Properties predicted by machine learning for materials that may not exist.

Calculations on a neutral O vacancy in YInRh2O6 [Pmc21] (O-rich) with ML-r2SCAN+U yield an E_form of 3.4 eV.
With ML-r²SCAN, we obtain for a neutral Ho vacancy in HoSbTe3 [R-3m] (Ho-rich) an E_form of 5.5 eV.
Calculations on a neutral C vacancy defect in Bi2V2Ti13C10 [Cmcm] (carbon-rich environment) with ML-r²SCAN yield an E_form of 2.2 eV.
With ML-r2SCAN+rVV10, we obtain for a neutral Te vacancy defect in Sr4Sb2Te [Pbam] (tellurium-rich environment) an E_form of 4.5 eV.
With ML-r²SCAN, we obtain for a neutral Pd vacancy in PdS2 [C2/c] (Pd-rich) an E_form of 2.4 eV.
Calculations on a neutral N vacancy defect in Hf26N35 [C2/m] (nitrogen-rich environment) with ML-r²SCAN yield an E_form of -0.3 eV.
With ML-r²SCAN, we obtain for a neutral Sr vacancy defect in Al2Sr3Si2 [Immm] (strontium-rich environment) an E_form of 2.4 eV.
Calculations on a neutral C vacancy defect in Nb5ReC6 [C2/m] (carbon-rich environment) with ML-r²SCAN yield an E_form of -0.2 eV.
With ML-r²SCAN, we obtain for a neutral Ba vacancy defect in GaCuBa2 [R3m] (barium-rich environment) an E_form of 1.7 eV.
Calculations on a neutral Al vacancy in RuAlGe [R-3] (Al-rich) with ML-r2SCAN+rVV10 yield an E_form of 1.7 eV.
With ML-r²SCAN, we obtain for a neutral Ca vacancy in Sr7Ca2 [P-31m] (Ca-rich) an E_form of 0.8 eV.
Calculations on a neutral S vacancy in La2Ni2S5 [C2/c] (S-rich) with ML-r2SCAN+U yield an E_form of 2.1 eV.
Calculations on a neutral Fe vacancy defect in Fe7ScMg2SiGe6 [Pmm2] (iron-rich environment) with ML-r²SCAN yield an E_form of 0.7 eV.
With ML-r²SCAN, we obtain for a neutral O vacancy in Ba9Y4Zr2Ga6O28 [I4/mmm] (O-rich) an E_form of 5.0 eV.
Calculations on a neutral V vacancy in MgVO2 [Fd-3m] (V-rich) with ML-r²SCAN yield an E_form of 0.7 eV.
Calculations on a neutral As vacancy defect in AuAs3 [Pmm2] (arsenic-rich environment) with ML-r²SCAN yield an E_form of 0.6 eV.
Calculations on a neutral Cu vacancy defect in Cu3NaS2 [C2/m] (copper-rich environment) with ML-r²SCAN yield an E_form of -0.2 eV.
Calculations on a neutral In vacancy defect in InTi4N2 [Cmcm] (indium-rich environment) with ML-r²SCAN yield an E_form of 1.9 eV.
With ML-r2SCAN+rVV10, we obtain for a neutral O vacancy defect in CaTeO4 [Pbcn] (oxygen-rich environment) an E_form of 2.3 eV.
Calculations on a neutral Pd vacancy defect in MgPdTi [P-62m] (palladium-rich environment) with ML-r²SCAN yield an E_form of 2.4 eV.
Calculations on a neutral S vacancy defect in NbBaKS4 [Pnma] (sulfur-rich environment) with ML-r2SCAN+rVV10 yield an E_form of 3.7 eV.
With ML-r²SCAN, we obtain for a neutral N vacancy defect in ZrSc4MgN6 [C2/m] (nitrogen-rich environment) an E_form of 3.1 eV.
With ML-r2SCAN+rVV10, we obtain for a neutral Si vacancy in TlSiSe3 [P-31m] (Si-rich) an E_form of 2.3 eV.
With ML-r²SCAN, we obtain for a neutral N vacancy defect in Hf3Y5N8 [P4/mmm] (nitrogen-rich environment) an E_form of 4.1 eV.
With ML-r²SCAN, we obtain for a neutral Ta vacancy in Ca2TaN3 [C2/c] (Ta-rich) an E_form of 9.0 eV.
With ML-r²SCAN, we obtain for a neutral Ni vacancy in Ni3Ir13 [Amm2] (Ni-rich) an E_form of 1.5 eV.
Calculations on a neutral Sr vacancy in Ba3SrSb2O9 [P-3m1] (Sr-rich) with ML-r²SCAN yield an E_form of 8.7 eV.
Calculations on a neutral Se vacancy defect in Ni3Bi2Se6 [R-3m] (selenium-rich environment) with ML-r2SCAN+rVV10 yield an E_form of 1.7 eV.
Calculations on a neutral Cu vacancy in NdCuCo [C2/m] (Cu-rich) with ML-r²SCAN yield an E_form of 0.7 eV.
With ML-r²SCAN, we obtain for a neutral N vacancy defect in Zr4Mg3N7 [C2/m] (nitrogen-rich environment) an E_form of 3.8 eV.
Calculations on a neutral Nb vacancy defect in Nb2CuO6 [P42/mnm] (niobium-rich environment) with ML-r²SCAN yield an E_form of 13.4 eV.
With ML-r²SCAN, we obtain for a neutral Ga vacancy defect in GaBa4SbO8 [Cmmm] (gallium-rich environment) an E_form of 8.2 eV.